Surrogate-model predictions

When Zr atom at an interstitial site in charge state +2 in GaN (P63mc) (wurtzite) is calculated with estimated HSE06, the migration enthalpy is 1.89 eV.
When migration of interstitial Pd in Cu2O (Pn-3m) (cuprite, charge 0) is calculated with estimated r2SCAN, the migration barrier is 0.56 eV.
When vacancy-mediated Cl_O (V_O partner) in the +3 charge state in ZrSiO4 (zircon-type) is calculated with ML-r2SCAN, the migration enthalpy is 2.26 eV.
We ran surrogate HSE06 on Fe on interstitial sites carrying total charge +1 in SnO (P4/nmm) (tetragonal) and found that its migration barrier is 0.47 eV.
We ran ML-r²SCAN on vanadium migration by the interstitial mechanism in HfO2 (Pca21) (polar orthorhombic, charge 0) and found that its migration barrier is 2.2 eV.
We ran ML-predicted r2SCAN on the Co_C-V_C pair, q = -2 in 4H-SiC and found that its activation energy for migration is 3.5 eV.
When W migration by the vacancy mechanism in ZnTe (F-43m) (zinc-blende, on Zn's site, paired with a vacancy of Zn, charge -2) is calculated with ML-estimated r2SCAN, the energy barrier for diffusion (excluding formation) is 1.66 eV.
When K migration by the interstitial mechanism in InP (F-43m) (zinc-blende, charge +1) is calculated with estimated r2SCAN, the migration barrier is 1.11 eV.
We ran surrogate HSE06 on S on interstitial sites [0] in α-Al2O3 and found that its hopping barrier for long-range diffusion is 1.46 eV.
When I_Si + V_Si complex in charge state -1 in silicon is calculated with estimated r2SCAN, the kinetic barrier to long-range diffusion is 1.75 eV.
We ran ML-HSE06 on vacancy-mediated nickel diffusion in BAs (F-43m) (zinc-blende, on B's site, paired with a vacancy of B, charge 0) and found that its long-range migration barrier is 3.49 eV.
We ran estimated HSE06 on Mn migration by the interstitial mechanism in SiGe (F-43m) (ordered zinc-blende, charge +2) and found that its kinetic barrier to long-range diffusion is 0.71 eV.
When vacancy-mediated Se_N (V_N partner) with charge +2 in AlN (wurtzite) is calculated with ML-estimated r2SCAN, the hopping barrier for long-range diffusion is 4.73 eV.
When Br atom at an interstitial site in the +3 charge state in GaP (zinc-blende) is calculated with ML-predicted r2SCAN, the migration enthalpy is 1.72 eV.
We ran ML-estimated HSE06 on S interstitial in the 0 charge state in SnO2 (P42/mnm) (rutile) and found that its rate-limiting migration barrier is 0.87 eV.
We ran ML-r2SCAN on interstitial Si diffusion in In2O3 (Ia-3) (bixbyite, charge 0) and found that its migration enthalpy is 1.51 eV.
We ran ML-predicted r2SCAN on Co interstitial carrying total charge +2 in C (diamond-cubic) and found that its hopping barrier for long-range diffusion is 1.17 eV.
We ran ML-estimated r2SCAN on Ba migration by the interstitial mechanism in TiO2 (I41/amd) (anatase, charge +2) and found that its migration barrier is 1.17 eV.
When Mn_int [+1] in β-Ga2O3 is calculated with surrogate r2SCAN, the energy barrier for diffusion (excluding formation) is 0.29 eV.
We ran surrogate r2SCAN on the interstitial Ni atom with charge +3 in ZnO (wurtzite) and found that its migration energy is 0.88 eV.
When Ta interstitial carrying total charge +5 in orthorhombic YF3 is calculated with ML-predicted r2SCAN, the diffusion barrier is 2.61 eV.
When Be on interstitial sites in the +2 charge state in LaAlO3 (R-3c) (rhombohedral) is calculated with ML-estimated r2SCAN, the diffusion barrier is 1.33 eV.
When vacancy-mediated Ti_Cd (V_Cd partner) [-3] in CdTe (zinc-blende) is calculated with ML-predicted HSE06, the rate-limiting migration barrier is 1.4 eV.